Within ML-r2SCAN+rVV10, Pt₂CuSi [P4/mmm] is found to have a modulus of rigidity of 65 GPa.

The (11-20) surface of BaAgSb [P63mc] (from the bulk band edges) was studied in ML-r2SCAN+rVV10, where its ionization energy equals 3.2 eV.

Within ML-r2SCAN, a-La₂O₃–Al₂O₃ (51 mol% La₂O₃, 49 mol% Al₂O₃) (remark: a learned potential made the glass) is found to have a low-frequency dielectric constant of 17.

Ag(001) on BaWO4(001) (scheelite structure) was studied in ML-r2SCAN+rVV10 with HSE06 band edges, where its ΦBn equals 1.9 eV.

Within ML-r2SCAN with HSE06 band edges, a W₅Si₃ contact to Si (110) (remark: this method failed a lab check) is found to have a ΦBn of 0.5 eV.

CaC₂O₄ [P1̄] was studied in ML-r2SCAN+rVV10, where its modulus of rigidity equals 22 GPa.

Within ML-HSE06+SOC, an AlAsSb (Sb content 68.75%)/In₀.₁₈₇₅Al₀.₈₁₂₅As₀.₆₈₇₅Sb₀.₃₁₂₅ heterostructure (substrate: InAs(110)) (remark: this method failed a lab check) is found to have a ΔEc (In₀.₁₈₇₅Al₀.₈₁₂₅As₀.₆₈₇₅Sb₀.₃₁₂₅ relative to AlAs₀.₃₁₂₅Sb₀.₆₈₇₅) of -0.3 eV.

Sr3HgSe3O [C2/m] was studied in ML-HSE06, where its predicted bandgap equals 2.5 eV.

Cu3F8 [Cc] was studied in ML-r2SCAN+U+rVV10, where its hole effective mass mh* equals 21 m_0.

Within ML-r2SCAN+rVV10 with HSE06 band edges, CuZn (110) on CaZrO₃ (001) (orthorhombic perovskite type) is found to have a ΦBn of 1.9 eV.

A (211)-oriented surface of Rh₂TcRu [Fm3̄m] was studied in ML-r2SCAN, where its WF equals 4.6 eV.

Cs₂SrCeSe₄ [P2/m] was studied in ML-r2SCAN+rVV10, where its hole effective mass mh* equals 1.2 m_0.

Within ML-r2SCAN, a-SiO₂/a-HfO₂ (Pb oxide layer) (remark: a learned potential made the glass; this method failed a lab check; the HfO2 is largely crystalline) is found to have a shift in threshold voltage of -0.91 V.

Li₂Pd₃AuH₃ [P6̄2m] was studied in ML-HSE06, where its predicted bandgap equals 0.0 eV.

A dilute Au solute in Hf [P6/mmm] was studied in ML-r2SCAN, where its E_sol relative to the pure solute element equals -0.5 eV.

Within ML-r2SCAN and r2SCAN+rVV10, CaC₂S₂O₆F₆ [R3̄] is found to have an ε_inf of 2.1.